Rough figures, taken from calculations and perturbed at random

Crystal, Space group, Case, Theory, Remark, Result
zinc-blende SiGe, F-43m, "P on Ge's site next to interstitial F, an ordered alloy", approximate HSE06, P_Ge–F_i(+2) can rearrange into a lower defect; at or just beyond a band edge in HSE06, (+2/0) charge transition level below the CBM 0.72 eV
β-Ga2O3, C2/m, beryllium–lithium complex (Be_Ga–Li_Ga), approximate HSE06, -, E_bind (isolated defects minus complex) for Be_Ga⁻¹ + Li_Ga⁰ -> (Be_Ga-Li_Ga)⁻¹ 0.42 eV
BN, F-43m, boron–nitrogen divacancy (V_B–V_N), approximate HSE06, -, (-1/-2) charge transition level above the VBM 2.6 eV
C, Fd-3m, nitrogen–oxygen complex (N_C–O_C), approximate HSE06, -, E_bind (isolated defects minus complex) for N_C⁺¹ + O_C⁰ -> (N_C-O_C)⁺¹ 3.23 eV
rhombohedral perovskite LaAlO3, -, nitrogen–nitrogen complex (N_O–N_O), approximate HSE06, -, E_bind (isolated defects minus complex) for N_O⁰ + N_O⁺³ -> (N_O-N_O)⁺³ 3.28 eV
SrTiO3, I4/mcm, "diffusion of oxygen-site carbon via oxygen vacancies, tetragonal, neutral", approximate HSE06, -, 3D migration barrier 2.28 eV
alpha-quartz SiO2, -, hafnium–hafnium complex (Hf_Si–Hf_Si), approximate HSE06, -, (+1/0) charge transition level above the VBM 0.29 eV
monoclinic HfO2, P2_1/c, magnesium–silicon complex (Mg_Hf–Si_Hf), approximate HSE06, the host may rearrange around Mg_Hf–Si_Hf(0), E_bind (isolated defects minus complex) for Mg_Hf⁰ + Si_Hf⁰ -> (Mg_Hf-Si_Hf)⁰ 1.52 eV
Pt, Fm-3m, "diffusion of platinum-site tungsten via platinum vacancies, fcc", approximate r²SCAN, -, 3D migration barrier 2.66 eV
monoclinic ZrO2, -, strontium–fluorine complex (Sr_Zr–F_i), approximate HSE06, Sr_Zr–F_i(-1) can rearrange into a lower defect; the host may rearrange around Sr_Zr–F_i(-1); Sr_Zr–F_i can rearrange into a lower defect, (-1/-3) charge transition level above the VBM 1.96 eV
ZB GaAs, -, copper–sulfur complex (Cu_Ga–S_As), approximate HSE06, -, (0/-1) charge transition level below the CBM 0.89 eV
MgO, Fm-3m, "Ge_i diffusion, rock-salt, +2 charge state", approximate HSE06, -, 3D migration barrier 1.79 eV
hexagonal La2O3, P-3m1, lanthanum–oxygen divacancy (V_La–V_O), approximate HSE06, v_La–v_O(-5) may not be converged, E_bind (isolated defects minus complex) for V_La⁻³ + V_O⁻² -> (V_La-V_O)⁻⁵ -0.74 eV
w-AlN, -, titanium–zinc complex (Ti_Al–Zn_Al), approximate HSE06, -, E_bind (isolated defects minus complex) for Fermi level at the conduction band minimum -0.37 eV
ordered Hf0.5Zr0.5O2, Pc, "vacancy–hydrogen complex (V_Zr–H_i), ordered alloy phase", approximate HSE06, v_Zr can rearrange into a lower defect, E_bind (isolated defects minus complex) for V_Zr⁻² + H_i⁺¹ -> (V_Zr-H_i)⁻¹ 2.03 eV
wurtzite BeO, P63mc, B on Be's site next to F on O's site, approximate HSE06, B_Be–F_O(-4) can rearrange into a lower defect; B_Be–F_O(-4) may not be converged; B_Be–F_O can rearrange into a lower defect, E_bind (isolated defects minus complex) for B_Be⁻³ + F_O⁻¹ -> (B_Be-F_O)⁻⁴ 1.87 eV
GeO2, P3121, "Sn migration by the interstitial mechanism, α-quartz, charge +2", approximate r²SCAN, -, ΔEm ([0 0 1] direction) 0.14 eV
zinc-blende InP, -, selenium–tin complex (Se_P–Sn_In), approximate HSE06, -, E_bind (isolated defects minus complex) for Fermi level at the valence band maximum -0.7 eV
ZnS, F-43m, "diffusion of zinc-site magnesium via zinc vacancies, zinc-blende, -2 charge state", approximate r²SCAN, -, 3D migration barrier 1.49 eV
wurtzite GaN, -, arsenic–fluorine complex (As_N–F_i), approximate HSE06, the host may rearrange around As_N–F_i(+1); As_N–F_i can rearrange into a lower defect, (+1/-1) charge transition level above the VBM 1.55 eV
theta-Al2O3, C2/m, gallium–nitrogen complex (Ga_Al–N_O), approximate HSE06, -, (0/-1) charge transition level above the VBM 2.17 eV
Si2N2O, Cmc2_1, boron–carbon complex (B_Si–C_N), approximate HSE06, B_Si–C_N can rearrange into a lower defect, (-1/-2) charge transition level above the VBM 3.77 eV
CuAu-type In0.5Ga0.5As, -, "beryllium–vacancy complex (Be_Ga–V_Ga), ordered alloy phase", approximate HSE06, Be_Ga–v_Ga(0) can rearrange into a lower defect; the host may rearrange around Be_Ga–v_Ga(0); Be_Ga–v_Ga(-1) can rearrange into a lower defect; Be_Ga–v_Ga can rearrange into a lower defect, (0/-1) charge transition level above the VBM 0.04 eV
4H-SiC, P6_3mc, scandium–oxygen complex (Sc_Si–O_i), approximate HSE06, -, E_bind (isolated defects minus complex) for Sc_Si⁻¹ + O_i⁻² -> (Sc_Si-O_i)⁻³ -0.2 eV